Estimated by a model fitted to DFT

At the surrogate r2SCAN+rVV10 level, Fm-3m Co2FeSi(111) on Im-3m Fe(100) shows an interface separation energy of 5.57 J m⁻². At the surrogate r2SCAN+rVV10 level, cubic MgAg (111) on top of cubic GaP (111)B (remark: this method failed a lab check: work of separation) shows an interface separation energy of 1.99 J m⁻². At the surrogate r2SCAN+rVV10 level, orthorhombic Cu3Sn (100) on top of C15 YRh2 (111) shows an interface separation energy of 3.04 J m⁻². According to surrogate r2SCAN+rVV10, monoclinic TaSb2 (10-1) on top of hexagonal Tm (0001) has an interface separation energy of 2.52 J m⁻². According to surrogate r2SCAN+rVV10, fcc Ac (100) on top of orthorhombic Ru5Si3 (010) has an interface separation energy of 3.34 J m⁻². According to surrogate r2SCAN+rVV10, cubic ScSe (100) on top of pyrochlore Ca2Ta2O7 (100) (remark: this method failed a lab check: work of separation) has an interface separation energy of 0.73 J m⁻². According to surrogate r2SCAN+rVV10, CsCl-type NdZn (110) on top of tetragonal ZnGa2S4 (100) (remark: this method failed a lab check: work of separation) has an interface separation energy of 1.5 J m⁻². At the surrogate r2SCAN+rVV10 level, orthorhombic BaZnOS (110) on top of hexagonal InN (10-10) shows an interface separation energy of 1.64 J m⁻². According to surrogate r2SCAN+rVV10, the B-terminated W2B (001)–Ba (110) interface (remark: this method has passed no lab check, and failed one on pairs that react) has a work of interfacial separation per unit area of 2.16 J m⁻². According to surrogate r2SCAN+rVV10, face-centered cubic Ag (110) on top of cubic BaNbO3 (110) has an interface separation energy of 1.2 J m⁻². At the surrogate r2SCAN+rVV10 level, delafossite PtCoO2 (0001) on top of rhombohedral RbSmSe2 (0001) (remark: this method failed a lab check: work of separation) shows an interface separation energy of 1.13 J m⁻². According to surrogate r2SCAN+rVV10, tetragonal WSi2 (110) on top of InSe (0001) [P-6m2] (remark: this method failed a lab check: work of separation) has an interface separation energy of 0.66 J m⁻².